Output of a DFT surrogate

At the ML-r²SCAN level, Al1 Au3 Ge1 [C2/m, monoclinic] shows an E$_{form}$ of -0.1 eV per atom.